Machine-learning estimates for possibly hypothetical materials (not simulated directly).

When amorphous N43H24Co14Zr19 at 2.051 g/cm³ is calculated with ML-r2SCAN+rVV10 (remark: a learned potential made the glass), the formation energy is -0.9 eV/atom. We ran ML-HSE06+SOC on the interface of InxAl1−xP (x = 0.8125) with AlAs1−xNx (x = 0.5625), (001) orientation, at the in-plane lattice constant of In0.9375Al0.0625P (remark: this method failed a lab check) and found that its hole barrier from the first layer into the second is 0.1 eV. We ran ML-r2SCAN+rVV10 on the (21-31) surface of Sc3BSe6 (space group P-6m2) (from the bulk band edges) and found that its ionization potential is 5.8 eV. We ran ML-r2SCAN+rVV10 on Te2SO7 (space group Pmn2_1) (remark: without LO-TO splitting) and found that its top optical phonon is 1179 cm⁻¹. We ran ML-r2SCAN+rVV10 with HSE06 band edges on Ce(001) on Al2O3(11−20) (corundum structure) and found that its electron barrier is 2.6 eV. We ran ML-r2SCAN with HSE06 band edges on RhPb2 on SiGe(110) (remark: this method failed a lab check) and found that its electron barrier is 0.8 eV. We ran ML-r2SCAN+rVV10 on (La2O3)0.459(MgO)0.361(P2O5)0.18 glass (remark: a learned potential made the glass) and found that its Young's modulus is 79 GPa. We ran ML-GW (G₀W₀@HSE06) on LiMgAl3As2Se3 (space group Pmn2_1) and found that its estimated band gap is 3.5 eV. We ran ML-r2SCAN with HSE06's shift on amorphous Fe42Zr34Te24 oxide (remark: a learned potential made the glass; this method failed a lab check) and found that its estimated Tauc gap is 3.9 eV. When IrSbS3 (space group Pnma) is calculated with ML-HSE06+D3, the estimated band gap is 1.3 eV. We ran ML-r²SCAN on Hf5TaIr6 (space group Immm) and found that its energy of formation is -1.0 eV per atom. We ran ML-r2SCAN+rVV10 on Bi and Sn on each other's sites in Bi2SnTe4 (space group R-3m) (charge: 0) and found that its energy to exchange two nearby atoms is 0.0 eV.